{"formula": "La4B3S", "sg": "P-3m1", "xc": "ML-r2SCAN", "width of hyperbolic range [eV]": 0.000}
{"formula": "AlNi4Sc", "sg": "F-43m", "xc": "ML-r2SCAN", "Debye temperature [K]": 463}